A fitted model's guesses for possibly hypothetical materials (not calculations)

At the ML-r2SCAN with HSE06 band edges level, the TiZn3/AlN (0001) metal-semiconductor junction (remark: this method failed a lab check) shows an electron barrier of 2.63 eV.

At the ML-r2SCAN with HSE06's shift level, amorphous Ta41Zr19As40 (at.%) (remark: a learned potential made the glass; this method failed a lab check) shows a predicted Tauc gap of 2.69 eV.

At the ML-r2SCAN with HSE06's shift level, amorphous Ge9Te85Se6 (remark: a learned potential made the glass; this method failed a lab check) shows a predicted Tauc gap of 0.55 eV.

At the ML-r2SCAN+rVV10 level, amorphous (Nb2O5)0.64(Ta2O5)0.36 (remark: a learned potential made the glass) shows a density of 5.25 g/cm³.

According to ML-r2SCAN meta-GGA, Al2Ba3O3S3 (P3, trigonal) (remark: without LO-TO splitting) has a highest zone-center phonon of 795 cm-1.

According to ML-r2SCAN with HSE06 band edges, the Mg2Y/InGaP2 (001) metal-semiconductor junction (remark: this method failed a lab check) has an electron barrier of 0.52 eV.

At the ML-r2SCAN meta-GGA level, the yttrium–antimony anti-site defect pair in Os4Sb12Y (Im-3, cubic) (charge: 0) shows an energy to exchange two nearby atoms of 2.58 eV.

According to ML-r2SCAN+rVV10 with HSE06 band edges, orthorhombic GeSe (001) with a cubic RbGeI3 (110) overlayer has a valence offset (film less substrate) of 0.16 eV.

At the ML-r2SCAN meta-GGA level, Cs8Cu2KO6Rb (P-1, triclinic) shows a hole mass of 8.7 m_e.

According to ML-r2SCAN meta-GGA, KLaGaBi (I4/mmm) has a bulk modulus of 24.2 GPa.

According to ML-r2SCAN+rVV10, the Mg-terminated KMgF3 (001)–Nb (110) interface (remark: this method failed a lab check) has a work of separation of 0.61 J/m².

According to ML-r2SCAN with hybrid band edges, Si3Ge covered by a-Sr0.8Hf0.2O1.6 (remark: a learned potential made the glass; this method failed a lab check) has an electron barrier of 1.53 eV.

At the ML-HSE06 hybrid DFT level, P on Te's site in Zn2TeSe (P3m1) (remark: further charges may be stable) shows a transition level above valence band (0/-1) of 0.08 eV.

According to ML-r2SCAN meta-GGA, the (101) surface of Sc6Re3Ir5Os9Rh (C222) has a surface energy of 2.76 J/m2.

At the ML-r2SCAN meta-GGA level, Ca4CoNi3S8 (Amm2, orthorhombic) shows a predicted band gap of 0.00 eV.

According to ML-r2SCAN+rVV10, C21Pt6Rb2Si6Th3 (P4/mmm, tetragonal) has a shear modulus of 65 GPa.

According to ML-r2SCAN meta-GGA, the Nb2Se3/Ge (110) metal-semiconductor junction has an interface energy of 0.88 J/m².

At the ML model of a dielectric-dependent hybrid with spin–orbit coupling level, the SrZr0.25Ti0.75O3/KNbO3 heterojunction on CaHfO3(001) (remark: this method failed a lab check) shows an electron barrier from the first layer into the second of -0.71 eV.

At the ML-r2SCAN meta-GGA level, CoHfTaW (F-43m, cubic) shows a predicted band gap of 0.00 eV.

At the ML-r2SCAN+rVV10 with HSE06 band edges level, cubic GaN (110) with a cubic InAs (110) overlayer shows a valence offset (film less substrate) of 1.44 eV.

At the ML-r2SCAN+rVV10 level, Mg4S5Zn (P21212, orthorhombic) shows a shear modulus of 22.6 GPa.

According to ML-r2SCAN meta-GGA, CaPd5Rh4 (P4/mmm, tetragonal) has a plasma frequency of 4.94 eV.

According to ML-r2SCAN meta-GGA, Cd2CuMgO6Si (Imm2, orthorhombic) has an electron effective mass of 1.64 m_e.

According to ML-r2SCAN meta-GGA, the (210) surface plane of Au2PdZr6 (Amm2, orthorhombic) has a work function of 3.89 eV.

According to ML-HSE06 with spin–orbit coupling, the MgS0.8125Se0.1875/Mn0.75Sn0.25 heterojunction on GaP0.6875Sb0.3125(001) (remark: this method failed a lab check) has an electron barrier from the first layer into the second of -0.50 eV.

According to ML-r2SCAN, from the Fermi surface, Ag7Zn (Fm-3m, cubic) has a mean plasma frequency of 8.28 eV.

At the ML-r2SCAN+rVV10 with HSE06 band edges level, the MgAl2O4 (001)–Re (0001) interface shows an electron barrier of 3.29 eV.

According to ML-HSE06 hybrid DFT, Ba3Li2O16V4Zr (P-3, trigonal) has a predicted band gap of 5.09 eV.

According to ML-HSE06 hybrid DFT, the (0001) surface plane of Al2S3 (P-31c, trigonal) (from the bulk band edges) has an ionization potential of 7.42 eV.

At the ML-HSE06 hybrid DFT level, a Pm-on-Zn substitution in P2SnZn (I-42d, tetragonal) (remark: further charges may be stable; 4f levels left out) shows a transition level above valence band (+1/0) of 1.58 eV.

According to ML-r2SCAN meta-GGA, RbSrBO3 (P63/mmc) has a formation energy of -2.69 eV/atom.

According to ML-HSE06 with spin–orbit coupling, the In0.25Ga0.75As0.375P0.625/In0.25Al0.75As0.5Sb0.5 heterojunction on GaAs(001) (remark: this method failed a lab check) has a hole barrier from the first layer into the second of -0.68 eV.